Rough figures, taken from calculations and perturbed at random

## HfSiO4 (I41/amd), N on O's site next to a vacancy of O
approximate DFT-HSE06 results
transition level above valence band (-1/-3): 6.85 eV

## wolfram (W) (Im-3m), platinum–vacancy pair moving on the tungsten sublattice, bcc
approximate DFT-r2SCAN results
migration barrier (in all three dimensions): 1.75 eV

## polar orthorhombic hafnium(IV) oxide (Pca21), complex formed by interstitial hydrogen and a tantalum atom occupying a hafnium lattice site (H_i–Ta_Hf)
approximate DFT-HSE06 results
remark: some electrons of Ta_Hf–H_i(-5) may be the host's own; some electrons of Ta_Hf–H_i(-6) may be the host's own; Ta_Hf–H_i(-6) may not be converged
transition level above valence band (-5/-6): 6.11 eV

## beta-gallium sesquioxide, complex formed by an iron atom occupying a gallium lattice site and a beryllium atom occupying a gallium lattice site (Fe_Ga–Be_Ga)
approximate DFT-HSE06 results
binding energy (positive if they attract) (Fermi level at mid-gap): 0.35 eV

## indium gallium zinc oxide (InGaZnO4) (P2/m), complex formed by a zinc-on-gallium antisite and a nitrogen atom occupying an oxygen lattice site (Zn_Ga–N_O), modeled as an ordered alloy
approximate DFT-HSE06 results
remark: the host may rearrange around N_O–Zn_Ga(+4); N_O–Zn_Ga(+4) may not be converged; N_O(+4) may not be converged
binding energy (positive if they attract) (N_O(+4) + Zn_Ga(0) → N_O–Zn_Ga(+4)): 2.04 eV

## 4H-SiC (P63mc), As on Si's site next to Si on C's site
approximate DFT-HSE06 results
remark: As_Si–Si_C(+1) can rearrange into a lower defect; As_Si–Si_C can rearrange into a lower defect
transition level above valence band (+1/-1): 3.08 eV

## tungsten(IV) sulfide (WS2) (P63/mmc), N_i migration, bulk 2H, charge state -1
approximate DFT-r2SCAN results
migration barrier (within the (0 0 1) plane): 2.34 eV

## alpha-germanium, complex formed by substitutional silicon and substitutional bismuth (Si_Ge–Bi_Ge)
approximate DFT-HSE06 results
binding energy (positive if they attract) (Bi_Ge(+1) + Si_Ge(0) → Bi_Ge–Si_Ge(+1)): 0.26 eV

## C (Fd-3m), P on C's site next to P on C's site
approximate DFT-HSE06 results
remark: P_C–P_C(-1) has rearranged away from the named sites; the host may rearrange around P_C–P_C(-1)
binding energy (positive if they attract) (P_C(0) + P_C(0) + e⁻ → P_C–P_C(-1)): 2.71 eV

## A-type lanthanum sesquioxide, complex formed by interstitial oxygen and an aluminum atom occupying a lanthanum lattice site (O_i–Al_La)
approximate DFT-HSE06 results
binding energy (positive if they attract) (Al_La(+1) + O_i(0) → Al_La–O_i(+1)): 0.51 eV

## cubic gallium monoarsenide, complex formed by an indium atom occupying a gallium lattice site and an arsenic-on-gallium antisite (In_Ga–As_Ga)
approximate DFT-HSE06 results
binding energy (positive if they attract) (between neutral defects): 0.12 eV

## alpha-quartz GeO2 (P3121), Y on Ge's site
approximate DFT-HSE06 results
remark: Y_Ge can rearrange into a lower defect; the host may rearrange around Y_Ge(+1); the host may rearrange around Y_Ge(+2); a lower state of Y_Ge(+2) may be missing
transition level above valence band (+2/+1): 0.17 eV